Machine-learning estimates, not calculations

* B1 NdS(100) on hexagonal MoP(10$\bar{1}$1): ML-r²SCAN+rVV10 work per unit area to separate the interface into two free surfaces 2.2 J/m^2
* orthorhombic Fe$_{3}$Al$_{2}$Si$_{4}$(010) on cubic ThN(100): ML-r²SCAN+rVV10 work per unit area to separate the interface into two free surfaces 2.04 J/m^2
* hexagonal LiPd(10$\bar{1}$1) on orthorhombic Pd$_{2}$B(010): ML-r²SCAN+rVV10 work per unit area to separate the interface into two free surfaces 2.66 J/m^2
* Al$_{3}$Sc(111)/zircon-type ZrSiO$_{4}$(101): ML-r²SCAN+rVV10 (remark: this method failed a lab check: a work of adhesion's change between two substrates) reversible work per unit area to separate the interface into two free surfaces 1.29 J/m^2
* Pm-3m YPt3(111) on Ibam SiSe2(100): ML-r²SCAN+rVV10 (remark: this method failed a lab check: work of separation) work per unit area to separate the interface into two free surfaces 0.66 J/m^2
* hexagonal WN(10$\bar{1}$0) on ilmenite-type CaSnO$_{3}$(10$\bar{1}$4): ML-r²SCAN+rVV10 (remark: this method failed a lab check: work of separation) work per unit area to separate the interface into two free surfaces 1.18 J/m^2
* bct In(110) on cubic BP(100): ML-r²SCAN+rVV10 (remark: this method failed a lab check: work of separation) work per unit area to separate the interface into two free surfaces 1.98 J/m^2
* body-centered cubic Na(111) on MAX-phase Ti$_{2}$GaN(0001): ML-r²SCAN+rVV10 work per unit area to separate the interface into two free surfaces 1.56 J/m^2